Machine-learning estimates, not calculations

| crystal | system | theory | binding energy of the complex (isolated defects minus complex) for (Zn_In–Zr_In)[0] from Zn_In[1-] + Zr_In[1+] [eV] |
|---|---|---|---|
| InP (indium(III) phosphide) | pair made of Zr substituting for In and Zn substituting for In | surrogate HSE06 | 0.29 |